Here we consider monoclinic Ag3P11H9N3 (No. 14), which has an ML-estimated volume per atom of 15.32 Å³.